Rough figures, taken from calculations and perturbed at random

{"formula": "ZrO2", "sg": "P21/c", "case": "vanadium migration by the interstitial mechanism, monoclinic, charge +5", "xc": "approximate HSE06", "migration barrier height along [1 0 1] [eV]": 2.51}
{"formula": "wurtzite GaN", "sg": "#186", "case": "interstitial P diffusion, +3 charge state", "xc": "approximate r2SCAN", "migration energy for two-dimensional diffusion in the (0 0 1) plane [eV]": 1.23}
{"formula": "SiC", "sg": "P63mc", "case": "Hf migration by the interstitial mechanism, 4H, charge +4", "xc": "approximate HSE06", "migration energy for two-dimensional diffusion in the (0 0 1) plane [eV]": 2.08}
{"formula": "rhombohedral LaAlO3", "sg": "#167", "case": "interstitial Cl diffusion, +1 charge state", "xc": "approximate r2SCAN", "three-dimensional migration energy [eV]": 1.85}
{"formula": "Cu2O", "sg": "Pn-3m", "case": "N migration by the interstitial mechanism, cuprite, charge -1", "xc": "approximate HSE06", "remark": "At the lowest form the closed shell isn't the lowest electronic state; In HSE06 the form with 2 unpaired electrons is 0.26 eV lower, and its own barrier is 1.32 eV", "three-dimensional migration energy [eV]": 1.2}
{"formula": "GaAs", "sg": "F-43m", "case": "Li migration by the interstitial mechanism, zinc-blende, charge +1", "xc": "approximate r2SCAN", "three-dimensional migration energy [eV]": 0.37}
{"formula": "hexagonal La2O3", "sg": "#164", "case": "diffusion of the S_O-V_O complex, +2 charge state", "xc": "approximate HSE06", "migration energy for two-dimensional diffusion in the (0 0 1) plane [eV]": 1.3}